Surrogate-model predictions

| crystal | space group | system | functional | remark | result |
|---|---|---|---|---|---|
| θ-Al2O3 | - | extra H atom between lattice sites immediately neighbouring P occupying one Al site | surrogate HSE06 | - | binding energy (positive if they attract) (between neutral defects) 2.63 eV |
| 4H-SiC | - | nearest-neighbor pair of an O_i interstitial and a Be_i interstitial | surrogate HSE06 | shallow levels aren't counted | transition level below conduction band (0/-2) 0.03 eV |
| silicon | - | platinum replacing a silicon atom paired with a Si_i interstitial | surrogate HSE06 | shallow levels aren't counted | transition level above valence band (0/-1) 0.93 eV |
| monoclinic HfO2 | P21/c | In on Hf's site next to Nb on Hf's site | surrogate HSE06 | - | association energy for In_Hf(-1) + Nb_Hf(-1) → In_Hf–Nb_Hf(-2) -0.16 eV |
| monoclinic ZrO2 | - | C_i-Fe_i complex | surrogate HSE06 | - | energy released by the reaction C_i(-2) + Fe_i(+1) → C_i–Fe_i(-1) 1.33 eV |
| ZnO | P63mc | interstitial N diffusion, wurtzite, charge -1 | ML-estimated HSE06 | - | migration barrier 1.74 eV |